{"compound": "I4/mcm Cr5B3(001) on P-3m1 Ge2Sb2Te5(0001)", "method": "ML-r2SCAN+rVV10 with HSE06 band edges", "remark": "this method failed a lab check", "n-SBH [eV]": 0.00}
{"compound": "La0.5Bi0.5Al0.25Sc0.75O3/BaHf0.75Ge0.25O3 on Sr0.5Pb0.5Zr0.5Hf0.5O3(001)", "method": "an ML model of a dielectric-dependent hybrid + spin-orbit coupling", "remark": "this method failed a lab check", "ΔEv (first layer relative to the second layer) [eV]": 0.97}
{"compound": "ordered In₀.₇₅Al₀.₂₅Sb", "space_group": "P4̄3m", "method": "ML-DFT-r2SCAN", "electronic contribution to the dielectric constant from r2SCAN": 13.3}
{"compound": "rhombohedral Bi₂Te₂Se(0001)/rhombohedral MgB₉N(011̄5) heterojunction", "method": "ML-r2SCAN+rVV10 with HSE06 band edges", "ΔEv (film relative to the substrate) [eV]": 0.11}
{"compound": "cubic YPd₃(111)/hexagonal Ru₂B₃(101̄0) interface", "method": "ML-r2SCAN+rVV10", "remark": "this method failed a lab check", "work of separation per unit area [J/m2]": 3.61}
{"compound": "1L-WSSe (Se side down) supported on Td-WTe₂", "method": "ML-r2SCAN+rVV10 with HSE06 band edges", "remark": "this method failed a lab check", "n-SBH [eV]": 1.26}
{"compound": "interface between CuAu(101) and Sn-terminated orthorhombic perovskite-type CaSnO₃(010)", "method": "ML-r2SCAN+rVV10 with HSE06 band edges", "n-SBH [eV]": 1.61}
{"compound": "(Ca,Po)Ox-inserted amorphous SiO₂/HfO₂ (inserted cations: 75% Ca, 25% Po)", "method": "ML-DFT-r2SCAN", "remark": "a learned potential made the glass; this method failed a lab check; the HfO2 is largely crystalline", "Vth shift [V]": -0.982}